Compound & Space group & Case & Functional & Remark & Result \\
\hline
Zn$_2$Si$_2$AsP$_3$ & C2 & S$_{\mathrm{As}}$ & ML-HSE & further charges may be stable & (0/-) level relative to the valence band maximum 1.91 eV \\
CaYAgS$_3$ & C2/m & (20$\bar{1}$)-oriented surface & ML-r2SCAN+rVV10 & - & γ$_{surf}$ 0.69 J/m2 \\
amorphous Al30As21Se37Te12 & - & - & ML-r²SCAN & a learned potential made the glass & low-frequency dielectric constant 11.4 \\
MgSeO$_4$ & Cmcm & H$_{\mathrm{i}}$ & ML-r2SCAN with HSE06 band edges & further charges may be stable & (0/-) level relative to the valence band maximum 3.48 eV \\
La$_{15}$Tl$_5$Bi$_4$ & C2/m & - & ML-GGA-PBEsol & - & heat of formation -0.57 eV atom⁻¹ \\
NdCoP2 & P4/mmm & - & ML-r²SCAN & - & intrinsic resistivity at 300 K 29.1 μΩ cm \\
Cs3Bi2TeP6O24 & I-4 & - & ML-r²SCAN & - & heat of formation -2.09 eV atom⁻¹ \\
KNbO2F2 & Ama2 & F vacancy, in the growth that favours it most & ML-r2SCAN with HSE06 band edges & further charges may be stable & formation energy for E$_F$ in the middle of the band gap -0.96 eV \\